Output of a DFT surrogate for possibly hypothetical materials.

We ran ML-r²SCAN+rVV10 on C14H15BrO4S [P-1] and found that its enthalpy of formation is -0.2 eV/atom.